Estimates, from a fitted model

For each compound: ML-estimated band gap [eV]; ML-estimated bulk modulus [GPa]; ML-estimated formation enthalpy [eV per atom]; ML-estimated average volume per atom [Å³]
Na2Zr4F9N3 | 3.82 88 -3.16 12.91
Na9Y4AlP4S21 | 3.32 34.7 -1.40 22.3
LaHBr$_{1.25}$Cl$_{0.75}$ | 5.26 33.8 -2.01 24.0
K2LiVZnS5 | 2.00 24.5 -1.24 23.8
Li2Ce2Sn2HgS9 | 1.96 46.9 -1.31 23.0
EuNiSeCl | 1.42 46.3 -1.61 21.9
Ca1.88Eu0.12CdAs2 | 1.29 51 -1.04 25.1
Ba$_2$NaTa$_{0.2}$Os$_{0.8}$O$_6$ | 1.04 89 -2.38 14.32
CsErZnTe$_{1.5}$Se$_{1.5}$ | 2.03 25.0 -1.42 32.1
NbReO4 | 1.03 229 -2.24 11.30
Tb4TiS0.16Te3.84O4 | 0.16 57 -2.66 21.4
K$_{2.4}$Na$_{0.6}$SbS$_4$ (#36) | 2.77 18.0 -1.03 28.1
CaTaPO$_2$ | 1.28 126 -2.50 14.99
Ce$_2$Si$_2$Sn$_2$MoO$_{12}$ | 2.35 88 -2.81 14.23
CrBa$_2$O$_5$ | 1.86 55 -2.68 17.00
LaI$_{0.232}$H$_{2.668}$ | 2.83 50 -0.81 14.24
BaCu$_2$Se$_{1.9}$S$_{0.1}$ | 1.67 56 -1.03 21.7
ClCu$_2$In$_2$S$_3$ | 1.73 56 -0.66 21.4
SbSeCl$_{0.2}$Br$_{0.8}$ | 1.83 23.2 -0.46 28.1
CsSn0.07Ge0.93Br3 | 2.36 14.0 -1.28 36.2
AgAlMg$_2$Te$_4$ | 2.45 41.9 -0.73 31.1
Cs0.1Na1.9O2 | 3.05 48.5 -1.34 13.30
SnBi$_4$S$_7$ | 0.82 41.8 -0.36 25.1
Rb2KEuCl6 | 3.00 17.7 -2.35 33.8
Tl$_2$Se$_{2.98}$Te$_{0.02}$ | 1.16 22.6 -0.24 28.4
CrPb$_2$Se$_{0.1}$S$_{4.9}$ | 1.08 31.4 -0.53 23.2
Mg(YS$_2$)$_2$ | 3.31 70 -2.18 24.2
Na$_2$SiS$_3$ | 3.76 27.9 -1.23 22.7
K$_2$In$_3$CuSe$_{5.6}$S$_{0.4}$ | 1.63 26.8 -0.87 28.8
InRhSO$_6$ | 2.62 107 -1.45 11.97
PbGaB0.25C0.75O4 | 3.65 70 -1.75 12.86
Se$_{0.95}$S$_{0.05}$ | 1.91 14.7 0.03 27.6